Approximate values from a learned model

At the ML-DFT-r2SCAN level, a-Si0.84B0.16O0.59N0.89 (remark: a learned potential made the glass) shows a static relative permittivity of 6.29. At the ML-DFT-r2SCAN level, Ca2NiCu2 [Immm] shows a modulus of rigidity of 26.1 GPa. At the ML-r2SCAN+rVV10 with HSE06 band edges level, Si(100) on a Ca2SnO4(010) substrate shows a valence band offset (film relative to the substrate) of 3.07 eV. At the ML-r2SCAN+rVV10 with HSE06 band edges level, Sc2O3(110) on a BaGeF6(01-12) substrate shows a valence band offset (film relative to the substrate) of 3.48 eV. At the ML-DFT-r2SCAN level, crystalline Zr3TiN4 deposited on a-Al2O3, with 2 interfacial O atoms per nm² (remark: a learned potential made the glass; this method failed a lab check) shows a WF_eff of 3.95 eV. According to ML-r2SCAN+D3, amorphous Sb14Si16S70 (remark: a learned potential made the glass) has a ΔEf of -0.37 eV atom⁻¹. At the ML-r2SCAN+rVV10 with HSE06 band edges level, CaZrO3(001) on a CaPtO3(001) substrate shows a valence band offset (film relative to the substrate) of -0.98 eV. According to ML-DFT-r2SCAN, S-doped Ta at 500 K has an intergranular segregation free energy of -2.33 eV. According to ML-r2SCAN+rVV10, PrOCl(001) on top of BaSnO3(110) (remark: this method failed a lab check) has a work of separation (WoS) of 0.83 J/m². According to ML-r2SCAN on a learned potential's paths, copper hopping between interstitial positions in CuZrHfTe4 [Imma] (path: the easiest) has a migration energy of 0.27 eV. According to ML-r2SCAN+rVV10, a (10-12) slab of CoCl2 (cobalt chloride) [P-3m1] has a surface energy of 0.34 J/m². According to ML-r2SCAN+rVV10, Pnma GdAlO3(110) on P2/c ScNbO4(010) (remark: this method failed a lab check) has a work of separation (WoS) of 1.79 J/m². At the ML-HSE06 + spin-orbit coupling level, the In0.1875Al0.1875Ga0.625As/GaAs heterojunction on Al0.375Ga0.625P(110) (remark: this method failed a lab check) shows a conduction band offset (second layer relative to the first layer) of 0.17 eV. At the ML model of a learned potential level, a-GeO2–MgO–Y2O3 (53.6 mol% GeO2, 34.6 mol% MgO, 11.7 mol% Y2O3) shows a density ρ of 3.98 g/cc. According to ML-DFT-r2SCAN, crystalline Zr3TiC4 deposited on a-ZrO2 (remark: a learned potential made the glass) has an unrelaxed work of adhesion of 2.38 J/m². At the ML model of the study of adsorption in HSE06+D4 (starting from r2SCAN's structures) level, the (20-21) Ge2Si4As surface [P-3m1] shows an adsorption energy ΔE_S calculated with HSE06+D4 of -1.26 eV. At the ML-DFT-r2SCAN level, YTa2Rh3 [P4/mmm] shows a predicted bandgap energy of 0.00 eV. At the ML model of the study of adsorption in HSE06 (starting from r2SCAN's structures) level, the (041) Ca2ZrO4 surface [Pbam] shows a DFT-HSE06 adsorption energy of atomic fluorine of 0.41 eV. At the ML-r2SCAN+rVV10 level, R-3m KSmS2(10-14) on Imma MgB7(001) (remark: this method failed a lab check) shows a work of separation (WoS) of 1.20 J/m². According to ML-r2SCAN+rVV10, CaBr2(110) on top of AgAlS2(101) (remark: this method failed a lab check) has a work of separation (WoS) of 0.53 J/m². According to ML-DFT-HSE06, Mn4CrF10 [R-3m] has a predicted bandgap energy of 3.16 eV. According to ML-r2SCAN and r2SCAN+rVV10, Na3Ca2Sb2Cl3O5 [P21/c] has a static k value of 7.9. According to ML-r2SCAN+U+rVV10 and PBEsol+U, RbMnBr3 (rubidium manganese bromide) [Pnma] has a static k value of 7.8. According to ML-r2SCAN+rVV10 with HSE06 band edges, ThOSe(001) on a SnO2(110) substrate has a valence band offset (film relative to the substrate) of 2.47 eV.